ML-r2SCAN+rVV10 predicts that 1L-GaTe in contact with Cu3Au(111) has an ideal work of separation (unrelaxed) of 0.73 J m-2.
ML-r2SCAN+rVV10 predicts that monolayer HfS2 on VN(100) has an ideal work of separation (unrelaxed) of 0.75 J m-2.
ML-r2SCAN+rVV10 gives 1L-SnS in contact with PtTe2 an ideal work of separation (unrelaxed) of 0.36 J m-2.
ML-r2SCAN+rVV10 gives 1L-GaSe in contact with Bi(01-12) an ideal work of separation (unrelaxed) of 0.28 J m-2.
ML-r2SCAN+rVV10 predicts that 1L-ZrS3 in contact with Sn(101) has an ideal work of separation (unrelaxed) of 0.34 J m-2.
ML-r2SCAN+rVV10 gives monolayer MoSSe (S side down) on Nb(110) an ideal work of separation (unrelaxed) of 2.16 J m-2.
ML-r2SCAN+rVV10 predicts that monolayer TiS3 on Pd(111) has an ideal work of separation (unrelaxed) of 1.71 J m-2.
ML-r2SCAN+rVV10 predicts that 1L-BiOCl in contact with VN(100) has an ideal work of separation (unrelaxed) of 0.42 J m-2.